Values estimated by a neural network:

| Crystal | Symmetry | System | Functional | Remark | Result |
|---|---|---|---|---|---|
| K2Y2PtTiO8 | P21 | - | ML-r²SCAN | - | static ε_r 14.5 |
| NiAgCuF6 | P2_1/c, #14 | - | ML-r²SCAN | - | K_0 77 GPa |
| Fm-3m Pt(100) on P3121 Te(10-10) | - | - | ML-r2SCAN+rVV10 with HSE06 band edges | this method failed a lab check | n-type SBH 0.31 eV |
| Bi6NbO8Cl7 | P2_1/m, #11 | - | ML-r2SCANh | without LO-TO splitting | highest phonon wavenumber at q = 0 (without LO–TO splitting) 755 cm-1 |
| Rh4Ge7As | P-43m | - | ML-PBEsol | - | room-temperature resistivity 47 uOhm cm |
| La2InGe2 | P4/mbm, #127 | (2 1 0) surface | ML-r²SCAN | - | E_vac − E_F 3.47 eV |
| MnGeS4 | C2/m, #12 | - | ML-r2SCAN+rVV10 | - | shear modulus G 26.2 GPa |
| amorphous Ni61Hf39 oxide | - | - | ML-r2SCAN+rVV10 | a learned potential made the glass | formation energy per atom -2.69 eV per atom |
| LaPd3Ga | Imma, #74 | (1 0 3) surface | ML-r2SCAN+rVV10 | - | surface energy 1.42 J/m2 |
| Al2GeS4 | Cccm, #66 | germanium vacancy diffusion, ion charge: 2, path: the easiest | ML-r2SCAN+rVV10 on a learned potential's paths | - | migration barrier 1.35 eV |
| Sc3V2Ni15N20 | Pna21 | (100) surface | ML-r²SCAN | - | E_vac − E_F 4.70 eV |
| N dissolved in Cu at 850 K | - | - | ML-r²SCAN | - | grain-boundary segregation free energy ΔG_seg -0.57 eV |
| CsH2Br3 | C2/c, #15 | - | ML-r2SCAN+rVV10 | - | m_h 2.95 m_e |
| interface of Al0.5625Ga0.4375N with In0.25Ga0.75N on a (0001) AlN substrate | - | - | ML-HSE06 + spin-orbit coupling | this method failed a lab check | CBO (In0.25Ga0.75N − Al0.5625Ga0.4375N) -1.40 eV |
| BaMgTe2O7 | Ama2, #40 | substitutional nitrogen impurity at the oxygen site, optimal growth conditions for forming the defect | ML-r2SCAN with HSE06 band edges | further charges may be stable | formation energy (E_F = E_g/2) 3.93 eV |
| C13H13NO2S | P-1 | - | ML-r2SCAN+rVV10 | without LO-TO splitting | highest phonon wavenumber at q = 0 (without LO–TO splitting) 3203 cm-1 |
| Zr4PdGa | I422, #97 | - | ML-r²SCAN | - | predicted band gap 0.00 eV |
| a-Si0.78Na0.22O1.67 | - | - | ML-r2SCAN+rVV10 | a learned potential made the glass | formation energy per atom -2.88 eV per atom |
| TlGe4SbTe9Se3 | P2_1/m, #11 | - | ML-r2SCAN+rVV10 | - | free-carrier plasma frequency 1.28 eV |
| SrHf(PO4)2 | C2/c, #15 | - | ML-DD-r2SCANH with spin-orbit coupling | - | predicted band gap 8.97 eV |
| GaPO4·H2O | C2/c, #15 | - | ML-HSE06 | - | predicted band gap 6.49 eV |
| Ti8ZnRe6Mo2Au3 | P4/mmm | (110) surface | ML-r²SCAN | - | E_vac − E_F 4.60 eV |
| monolayer SnS on Ni(111) | - | - | ML-r2SCAN+rVV10 | - | unrelaxed work of separation W_sep 1.68 J/m2 |
| Fe(110)/Al2SiO5(001) (andalusite type) | - | - | ML-r2SCAN+rVV10 with HSE06 band edges | - | n-type SBH 3.39 eV |